Estimates for ideal, clean interfaces

Fm-3m Cu(100) on P2/c ScNbO4(010) / ML-r2SCAN+rVV10 (remark: this method failed a lab check: work of separation) / W_sep: 1 J/m2
Pd3Sn(110)/SrNb4O6(001) junction / ML-r2SCAN+rVV10 / W_sep: 1.63 J/m2